Calculated results with some random noise added

approximate HSE06 gives one Ga atom in place of a host Zn atom in the first coordination shell of Ga at a site normally held by Zn in B4 ZnO a complex binding energy for total charge +2 of -0.43 eV. approximate HSE06 gives sulfur substituting for arsenic next to a vacancy on the arsenic site in zinc-blende GaAs [F-43m] (remark: the host may rearrange around S_As–v_As(0); S_As–v_As can rearrange into a lower defect; v_As can rearrange into a lower defect) a neutral complex dissociation energy of 1.12 eV. approximate HSE06 gives Bi at a Si site paired with N substituting for Si in diamond cubic Si a pair binding energy at total charge 0 of 1.99 eV. approximate HSE06 gives Ga substituting for Al next to La on the Al site in alpha-Al2O3 [R-3c] an association energy for Ga_Al(0) + La_Al(0) → Ga_Al–La_Al(0) of -0.08 eV. approximate HSE06 predicts that substitutional Si on the Ga site paired with the In vacancy at nearest-neighbour distance in In0.5Ga0.5As, with In and Ga in alternate (001) planes (the real alloy is mostly random) (remark: Si_Ga–v_In can rearrange into a lower defect; v_In can rearrange into a lower defect) has a binding energy associated with Si_Ga(+1) + v_In(-1) → Si_Ga–v_In(0) of 0.74 eV. approximate HSE06 predicts that C on the P sublattice with the C_P substitutional defect as its nearest neighbour in cubic InP [F-43m] has a pair binding energy for a Fermi level at the conduction band's bottom of -0.59 eV. approximate HSE06 gives the Cl_S substitutional defect paired with a vacant S site at nearest-neighbour distance in tungstenite (WS2) [P63/mmc] a binding energy associated with Cl_S(+1) + v_S(-1) → Cl_S–v_S(0) of 0.59 eV. approximate HSE06 gives a nearest-neighbor pair of a H interstitial and a vacancy on the Sn site in rutile SnO2 (remark: v_Sn–H_i can rearrange into a lower defect; v_Sn(-4) may not be converged; v_Sn can rearrange into a lower defect) a binding energy (positive if they attract) (v_Sn(-4) + H_i(+1) → v_Sn–H_i(-3)) of 3.42 eV. approximate HSE06 gives a nearest-neighbor pair of substitutional B on the C sublattice and Al in place of one C atom in cubic diamond (C) a binding energy of the pair in charge state 0 of 2.42 eV. approximate HSE06 gives Nb substituting for Mo and an extra H atom between lattice sites side by side in 2H-MoS2 [P63/mmc] a neutral complex dissociation energy of 1.14 eV. approximate HSE06 gives the O_i-O_i complex in bixbyite In2O3 an energy lowering upon pairing, O_i(+1) + O_i(+1) → O_i–O_i(+2) of -0.24 eV. approximate HSE06 predicts that the Nb_W-H_i complex in bulk 2H-WSe2 has a defect-pair binding energy for Nb_W(-1) + H_i(+1) → Nb_W–H_i(0) of 0.52 eV. approximate HSE06 gives a nearest-neighbor pair of In at a Hf site and Ca substituting for Hf in monoclinic HfO2 a binding energy for Ca_Hf(-2) + In_Hf(-1) → Ca_Hf–In_Hf(-3) of -0.13 eV. approximate HSE06 gives magnesium substituting for hafnium beside lanthanum replacing a zirconium atom in HfZrO4 [Pc] (an ordered alloy) a binding energy (positive if they attract) (La_Zr(-1) + Mg_Hf(-2) → La_Zr–Mg_Hf(-3)) of -0.07 eV. approximate HSE06 gives the nearest-neighbour configuration of substitutional As on the Ge site and Bi occupying one Ge site in germanium a pair binding energy (As_Ge(+1) + Bi_Ge(+1) + 2 e⁻ → As_Ge–Bi_Ge(0)) of 0.25 eV. approximate HSE06 predicts that the nearest-neighbour pair of the Mg_Ga substitutional defect and the Ca_Ga substitutional defect in wurtzite GaN [P63mc] has a binding energy (positive if they attract) (Ca_Ga(0) + Mg_Ga(-1) → Ca_Ga–Mg_Ga(-1)) of 0.02 eV. approximate HSE06 predicts that F on the O site paired with substitutional Zr on the Sc sublattice in cubic Sc2O3 [Ia-3] has a binding energy (positive if they attract) (F_O(+1) + Zr_Sc(+1) → F_O–Zr_Sc(+2)) of -0.36 eV. approximate HSE06 gives one Ca atom in place of a host Y atom in the first coordination shell of Zr occupying one Y site in bixbyite Y2O3 a binding energy (positive if they attract) (Ca_Y(0) + Zr_Y(+1) → Ca_Y–Zr_Y(+1)) of 0.04 eV. approximate HSE06 gives As on Si's site next to B on Si's site in 4H-SiC [P63mc] a binding energy associated with As_Si(+1) + B_Si(-1) → As_Si–B_Si(0) of 0.55 eV. approximate HSE06 gives a missing Ga atom beside substitutional Zn on the Ga sublattice in crystalline InGaZnO4, with Ga and Zn ordered in rows (remark: the host may rearrange around Zn_Ga–v_Ga(+2); Zn_Ga–v_Ga(+2) has rearranged away from the named sites; the host may rearrange around v_Ga(0); v_Ga can rearrange into a lower defect) a binding energy (positive if they attract) (Zn_Ga(+1) + v_Ga(0) + h⁺ → Zn_Ga–v_Ga(+2)) of 1.87 eV. approximate HSE06 predicts that a complex of one C atom in place of a host N atom and Si substituting for Al at nearest-neighbour separation in wurtzite AlN has a binding energy associated with C_N(-1) + Si_Al(+1) → C_N–Si_Al(0) of 1.62 eV. approximate HSE06 predicts that an As atom occupying a Si site next to N substituting for O in alpha-quartz SiO2 [P3221] (remark: the host may rearrange around As_Si–N_O(-2)) has a binding energy for As_Si(-1) + N_O(-1) → As_Si–N_O(-2) of -0.78 eV. approximate HSE06 gives Si in place of one Al atom paired with interstitial H in rhombohedral LaAlO3 a binding energy, neutral complex from neutral partners of 3.07 eV. approximate HSE06 gives Mg on Zr's site next to a vacancy of O in monoclinic ZrO2 (remark: the host may rearrange around Mg_Zr–v_O(+2)) a binding energy (positive if they attract) (Mg_Zr(0) + v_O(+2) → Mg_Zr–v_O(+2)) of 0.89 eV.